Surrogate-model predictions

formula & method & remark & W_sep [J/m²] \\
\hline
Co (10-10) [P63/mmc]/AuSn4 (110) [Ccce] & ML-r²SCAN+rVV10 & - & 2.74 \\
La (111)/Sn-ended 211 MAX-structured Zr2SnC (0001) & ML-r²SCAN+rVV10 & this method has passed no lab check, and failed one on pairs that react & 2.7 \\
Fm-3m TaC(100) on P21/m HfSe3(101) & ML-r²SCAN+rVV10 & this method failed a lab check: work of separation & 0.96 \\
Ti2O (10-10) [P-3m1]/TaB (010) [Cmcm] & ML-r²SCAN+rVV10 & - & 5.32 \\
Ta3B2 (100) [P4/mbm]/TcP3 (100) [Pnma] & ML-r²SCAN+rVV10 & this method failed a lab check: work of separation & 3.65 \\
MgCl2 (0001) [P-3m1]/CuAlTe2 (001) [I-42d] & ML-r²SCAN+rVV10 & - & 0.11 \\
HfN (100) [Fm-3m]/ZrSi2 (001) [Cmcm] & ML-r²SCAN+rVV10 & - & 2.14 \\
Nb (110)/wolframite-structured InTaO4 (010) & ML-r²SCAN+rVV10 & this method failed a lab check: a work of adhesion's change between two substrates & 2.71 \\
TlInS2 (10-12) [P63/mmc]/AlP (110) [F-43m] & ML-r²SCAN+rVV10 & - & 0.99 \\
Fm-3m ZrC(100) on F-43m BeS(110) & ML-r²SCAN+rVV10 & this method failed a lab check: work of separation & 1.12 \\
P63/mcm Sc5Ge3(0001) on P2/c GdTaO4(010) & ML-r²SCAN+rVV10 & this method failed a lab check: work of separation & 1.78 \\
Au (111) [Fm-3m]/MgTe (11-20) [P63mc] & ML-r²SCAN+rVV10 & this method failed a lab check: work of separation & 0.99 \\